Typical value at room temperature, ML-estimated electron work function of La0.83Sr0.17B6: 1.64 electron volts